Compound & Symmetry & Functional & Hole mass [m_e] \\
\hline
CdC10N2H8I2 & Cmmm & ML-r²SCAN+rVV10 & 1.45 \\
BaSiSe3 & Pnma & ML-r²SCAN+rVV10 & 1.04 \\
Pb3CaS4 & Pm-3m & ML-r²SCAN+rVV10 & 0.142 \\
Zr12Sn2TcSiO32 & P1 & ML-DFT (r2SCAN) & 19.9 \\
YWS2O8 & P-1 & ML-DFT (r2SCAN) & 13.4 \\
Zn12N12H24ClF11 & Cm & ML-DFT (r2SCAN) & 4.4 \\
Rh2ZnF8 & C2/m & ML-DFT (r2SCAN) & 7.6 \\
Sr6Ge2NF & Fm-3m & ML-DFT (r2SCAN) & 0.154 \\
Zr2OSe3 & P21/m & ML-r²SCAN+rVV10 & 0.69 \\
Ca2LuWO6 & C2/m & ML-r²SCAN+U & 6.6 \\
GaP2O6F & C2/c & ML-DFT (r2SCAN) & 4.6 \\
C3H9AlCl3P & P21/m & ML-r²SCAN+rVV10 & 5.7 \\